ZnBiAlTe2Se2 in P1, No. 1
functional: ML-r2SCAN+rVV10
electron band mass: 0.41 m0

half-Heusler ThPtSn
functional: ML-r2SCAN+rVV10
electron band mass: 0.42 m0

Ac2SnAt2 in R-3m
functional: ML-r2SCAN+rVV10
electron band mass: 0.39 m0

ordered Cs1.5Rb0.5CuAs in Pm, No. 6
functional: ML-r2SCAN+rVV10
electron band mass: 0.42 m0

KLi2AcSb2 in P-3m1, No. 164
functional: ML-r2SCAN+rVV10
electron band mass: 0.58 m0

Rb2SrCd2Se4 in C2/m
functional: ML-r2SCAN+rVV10
electron band mass: 0.253 m0

Rb3MnIn3O8 in R-3m, No. 166
functional: ML-r2SCAN+U
electron band mass: 1.17 m0

C8Cs14N2O7 in P-1, No. 2
functional: ML-r2SCAN+rVV10
electron band mass: 1.57 m0

LiBe4P3 in P31m, No. 157
functional: ML-r2SCAN+rVV10
electron band mass: 0.36 m0

C10H10Br2Co2N2 in P-1
functional: ML-r2SCAN+rVV10
electron band mass: 13.7 m0

Po3TeSe9S3 in R-3, No. 148
functional: ML-r2SCAN+rVV10
electron band mass: 0.39 m0

BaMg2Ga2N4 in P4/m, No. 83
functional: ML-r2SCAN+rVV10
electron band mass: 0.31 m0

Cr9H11Br2NO2 in P-1
functional: ML-r2SCAN+rVV10
electron band mass: 6.1 m0

Sr9NdGa3N10 in P6_3/m, No. 176
functional: ML-r²SCAN
electron band mass: 0.270 m0

Ca3Si2P4 in P2_1/c, No. 14
functional: ML-r²SCAN
electron band mass: 0.57 m0

Sr2Y2O5 in Pnnm, No. 58
functional: ML-r²SCAN
electron band mass: 0.58 m0

Cr2WO4Cl4 in P1, No. 1
functional: ML-r2SCAN+U
electron band mass: 4.4 m0

MgCoO(VO4) in P2_12_12_1, No. 19
functional: ML-r2SCAN+U
electron band mass: 4.4 m0

TbNb2InOF9 in P-1, No. 2
functional: ML-r2SCAN+U
electron band mass: 17.5 m0

InGa2S4 in Imm2
functional: ML-r2SCAN+rVV10
electron band mass: 0.74 m0

Nd2SiO4S in Pbcm, No. 57
functional: ML-r²SCAN
electron band mass: 1.24 m0

AgTeF5 in C2/c, No. 15
functional: ML-r²SCAN
electron band mass: 1.32 m0

Rb4Hf5O12 in P-1, No. 2
functional: ML-r²SCAN
electron band mass: 0.80 m0

Al3BiTe6 in P21/m
functional: ML-r2SCAN+rVV10
electron band mass: 0.50 m0